Approximate values from a learned model for materials that may not exist:

## a-Si$_{0.27}$Te$_{0.26}$Se$_{0.25}$Ge$_{0.22}$
ML-r2SCAN with HSE06's shift results
remark: a learned potential made the glass; this method failed a lab check
estimated Tauc gap: 1.06 eV

## a-Ti$_{0.37}$Nb$_{0.32}$Zr$_{0.31}$O$_{2.16}$
ML-r2SCAN with HSE06's shift results
remark: a learned potential made the glass; this method failed a lab check
estimated Tauc gap: 4.18 eV

## a-Hf$_{0.65}$Ta$_{0.18}$Ba$_{0.14}$Si$_{0.03}$O$_{1.95}$
ML-r2SCAN with HSE06's shift results
remark: a learned potential made the glass; this method failed a lab check
estimated Tauc gap: 5.18 eV

## a-Nb$_{0.42}$Mg$_{0.28}$Hf$_{0.15}$Al$_{0.15}$O$_{1.86}$
ML-r2SCAN with HSE06's shift results
remark: a learned potential made the glass; this method failed a lab check
estimated Tauc gap: 4.44 eV

## a-Se$_{0.89}$S$_{0.11}$
ML-r2SCAN with HSE06's shift results
remark: a learned potential made the glass; this method failed a lab check
estimated Tauc gap: 1.52 eV

## a-Zn$_{0.54}$Te$_{0.46}$O$_{1.46}$
ML-r2SCAN with HSE06's shift results
remark: a learned potential made the glass; this method failed a lab check
estimated Tauc gap: 3.68 eV

## a-In$_{0.55}$Te$_{0.26}$Bi$_{0.19}$
ML-r2SCAN with HSE06's shift results
remark: a learned potential made the glass; this method failed a lab check
estimated Tauc gap: 0.36 eV

## amorphous Mo86Y14 oxide
ML-r2SCAN with HSE06's shift results
remark: a learned potential made the glass; this method failed a lab check
estimated Tauc gap: 4.02 eV

## a-Zr$_{0.88}$Bi$_{0.12}$O$_{1.94}$
ML-r2SCAN with HSE06's shift results
remark: a learned potential made the glass; this method failed a lab check
estimated Tauc gap: 4.47 eV

## amorphous Al33Mo30La19Nb18 oxide
ML-r2SCAN with HSE06's shift results
remark: a learned potential made the glass; this method failed a lab check
estimated Tauc gap: 4.22 eV

## a-Ti$_{0.89}$Pb$_{0.11}$O$_{1.89}$
ML-r2SCAN with HSE06's shift results
remark: a learned potential made the glass; this method failed a lab check
estimated Tauc gap: 3.82 eV

## a-Ti$_{0.47}$La$_{0.43}$Al$_{0.1}$O$_{1.73}$
ML-r2SCAN with HSE06's shift results
remark: a learned potential made the glass; this method failed a lab check
estimated Tauc gap: 4.51 eV